AlFe$_9$Si$_{12}$MoO$_{39}$ (space group P1, triclinic) | ML-r2SCAN+U | effective mass of holes 31.3 mₑ
Ni$_3$S$_2$O$_8$ (space group C222$_1$, orthorhombic) | ML-r2SCAN+U | effective mass of holes 5.4 mₑ
Mg4ZrTiBe4N8 (space group Amm2) | ML-r²SCAN | effective mass of holes 0.97 mₑ
cesium rubidium calcium fluoride (CsRb$_2$Ca$_2$F$_7$) (space group I4/mmm, tetragonal) | ML-r²SCAN | effective mass of holes 9.6 mₑ